# ML estimates (not simulated directly)

Within ML-DFT (r2SCAN), the a-ZrO2/Nb3Pt interface, with 4.5 interfacial O atoms per nm² (remark: a learned potential made the glass) is found to have a unrelaxed work of separation of 3.60 J/m².

The (101) surface of LiPt2Ge2 [I-42d] was studied in ML-DFT (r2SCAN), where its surface energy equals 0.82 J/m².

Within ML-HSEsol, Rb4TlSn8TeI2Cl17 [No. 1] is found to have a predicted band gap of 2.86 eV.

C6H11AlCl2O [No. 2] was studied in ML-DFT (r2SCAN), where its mean lattice thermal conductivity with one isotope of each element at 300 K by the Boltzmann equation in r2SCAN equals 1.20 W/(m K).

amorphous Ge17Si18S31Ta34 was studied in ML-r2SCAN+rVV10 (remark: a learned potential made the glass), where its density equals 8.23 g/cm³.

The (001) surface plane of potassium barium cerium selenide (K2BaCeSe4) [No. 10] was studied in ML-r2SCAN+rVV10, where its surface energy equals 0.45 J/m².

Within ML-DFT (r2SCAN), the (100) intermetallic Ti3Ga2 surface [No. 139] is found to have a work function of 3.93 eV.

PtAu2ZrO5 [C2] was studied in ML-DFT (r2SCAN), where its energy of formation equals -1.38 eV per atom.